Within ML-r²SCAN, ScGa2 on AlGaSb2(110) is found to have an interface energy of 0.66 J m-2. Within ML-r²SCAN, a Re₃Mo gate on HfSiO₄ (remark: a learned potential made the glass; this method failed a lab check) is found to have an eWF of 4.26 eV. Within ML-HSE06 + spin-orbit coupling, the InₓGa₁₋ₓSb (x = 0.3125)–InₓAl₁₋ₓAs (x = 0.25) heterointerface, coherently strained to (001)-oriented InP (remark: this method failed a lab check) is found to have a barrier height for electrons going from In₀.₃₁₂₅Ga₀.₆₈₇₅Sb to In₀.₂₅Al₀.₇₅As of 0.11 eV. The (100) surface of Bi2O3 (Pnma) was studied in ML-r2SCAN+D4, where its ionization energy equals 5.36 eV. The C–In exchange defect in V₄InSnC₂ (P6̄m2) (charge: 0) was studied in ML-r²SCAN, where its site-exchange energy for two neighboring atoms equals 3.93 eV. Within ML-r2SCAN+rVV10, the M-LiTa₃O₈(010)/trigonal Pd₃P₂S₈(0001) interface (remark: this method failed a lab check) is found to have a work of separation of 0.17 J m-2. Within ML-HSE06 + spin-orbit coupling, the InAs–In₀.₀₆₂₅Ga₀.₉₃₇₅As₀.₃₁₂₅Sb₀.₆₈₇₅ heterointerface, coherently strained to (001)-oriented InP (remark: this method failed a lab check) is found to have a barrier height for holes going from InAs to In₀.₀₆₂₅Ga₀.₉₃₇₅As₀.₃₁₂₅Sb₀.₆₈₇₅ of -0.46 eV. a Ni₃Si gate on HfO₂ was studied in ML-r²SCAN (remark: a learned potential made the glass; this method failed a lab check), where its eWF equals 4.21 eV. Li2Mn2As (C2/c) was studied in ML-r²SCAN, where its intrinsic resistivity at 300 K equals 97 μΩ·cm. Tb migration by the vacancy mechanism in Tb4Ga2O9 (P21/c) (charge: 3, path: the easiest) was studied in ML-HSE06 on a learned potential's paths, where its barrier height for migration equals 2.20 eV. Within an ML model of a learned potential, amorphous As₁₂Ge₃₃Sb₁₀Se₁₀Te₃₅ is found to have a density (d) of 5.27 g/cc. Within ML-r²SCAN, Ti₉Ni₇C₆(101̄0) (P6₃mc) is found to have a work function of 3.99 eV. Within ML-r²SCAN, NaAsTeO6 (P-31c) is found to have a Tr(κL)/3 of the isotopically pure material at 300 K (BTE, r2SCAN functional) of 10.8 W m-1 K-1. Ca₆MgAl₂ (Immm) was studied in ML-r²SCAN, where its Drude plasma frequency equals 2.30 eV. Within ML-r2SCAN+rVV10, the orthorhombic CoAsS(010)/hexagonal MoS₂(0001) interface (remark: this method failed a lab check) is found to have a work of separation of 0.36 J m-2. shcherbinaite-structured V₂O₅(001) with a Sn(100) overlayer was studied in ML-r2SCAN+rVV10 with HSE06 band edges, where its ΦBn equals 0.49 eV. Within ML-HSE, MoAs2Te2O10 (C2/c) is found to have an estimated band-gap energy of 3.79 eV. Within ML-r²SCAN, SrHg₂Au₂ (I4/mmm) is found to have an intrinsic resistivity at 300 K of 24.8 μΩ·cm. Tl2PbAu2Br6 (Pm) was studied in ML-r2SCAN and r2SCAN+rVV10, where its optical dielectric constant equals 5.00. the AlₓGa₁₋ₓN (x = 0.125)–InₓGa₁₋ₓN (x = 0.1875) heterointerface, coherently strained to (0001)-oriented GaN was studied in ML-HSE06 + spin-orbit coupling (remark: this method failed a lab check), where its barrier height for electrons going from Al₀.₁₂₅Ga₀.₈₇₅N to In₀.₁₈₇₅Ga₀.₈₁₂₅N equals -0.67 eV. Within ML-r²SCAN, Zn2SeS (P3m1) is found to have a Tr(κL)/3 of the isotopically pure material at 300 K (BTE, r2SCAN functional) of 19.1 W m-1 K-1. Rh in hcp Co at 500 K was studied in ML-r²SCAN, where its free energy of solute segregation to grain boundaries equals -0.19 eV. Within ML-r2SCAN+rVV10, amorphous ZnO/Ga₂O₃-doped HfO₂ (15 mol% ZnO and 7 mol% Ga₂O₃) (remark: a learned potential made the glass) is found to have a mass per unit volume of 8.65 g/cc. LaCrCoSi₂(100) (P4/nmm) was studied in ML-r²SCAN, where its surface energy σ equals 1.57 J m-2. GdNb₂O₅N(1̄11) (P1) was studied in ML-r²SCAN, where its ionization energy equals 6.20 eV. La₅Mg₂S₃ (Fddd) was studied in ML-r2SCAN+rVV10, where its Drude plasma frequency equals 1.94 eV. the ScCo/CdZnTe₂(110) interface was studied in ML-r²SCAN, where its interface energy equals 0.15 J m-2. Within ML-r2SCAN+rVV10, Cu₂GeTe₂ (C2/c) is found to have an E_f of 0.00 eV/atom. The (01-11) surface of La2BN3 (P-3m1) was studied in ML-GGA-PBEsol, where its ionization energy equals 3.04 eV. Within ML-r2SCAN+rVV10 with HSE06 band edges, Fm-3m HfC(100) on I-42m Ag2ZnSnS4(103) (remark: this method failed a lab check) is found to have a ΦBn of 0.54 eV. Within ML-r2SCAN+rVV10 with HSE06 band edges, NiAl(110) on TiO2(110) (brookite structure) is found to have a ΦBn of 0.31 eV. Cu₃Co₄O₁₂ (Im3̄) was studied in ML-r2SCAN+U, where its estimated band-gap energy equals 0.00 eV.